ML-r2SCAN with HSE06 band edges predicts that Cl on O's site in ErPO4 (I41/amd) (remark: further charges may be stable; 4f levels left out) has a (+/0) CTL above the VBM of 4.82 eV. ML-DD-RSH-CAM predicts that Sn on Zn's site in ZnSnP4O12 (C2/c) (remark: further charges may be stable) has a (+/0) CTL above the VBM of 2.95 eV. ML-DFT-HSE06 predicts that O on S's site in NbS3 (P-1) (remark: further charges may be stable) has a (+/0) CTL above the VBM of 0.43 eV. ML-DFT-HSE06 gives a substitutional Cl impurity at the O site in ZnGeO$_{3}$ (zinc metagermanate) (R3c) (remark: further charges may be stable) a (+/0) CTL above the VBM of 3.70 eV.